Machine-learning estimates, not calculations

B4 ZnO, first-neighbour pair formed by the Ga-on-O substitution and one Hf atom in place of a host Zn atom by ML-predicted HSE06 (remark: shallow levels aren't counted) → thermodynamic +5/+3 level above the valence band 0.33 eV
bixbyite In2O3, P in place of one In atom paired with an extra, interstitial Mn atom by ML-predicted HSE06 (remark: shallow levels aren't counted) → +2/+1 level relative to the VBM 2.03 eV